# Estimates from a network trained on simulations for possibly hypothetical materials (not simulated directly)

| Crystal | Space group | System | Method | Surface energy σ [J m⁻²] |
|---|---|---|---|---|
| BaCu<sub>2</sub>Au<sub>3</sub> | P6/mmm, #191 | (0001) surface plane | ML-DFT (r2SCAN) | 0.9 |